Estimates from a network trained on simulations for real and hypothetical materials (not calculations).

Au(001) on ScPO4(100) (zircon structure); ML-r2SCAN+rVV10 with HSE06 band edges; Ec − EF at the interface 2.48 eV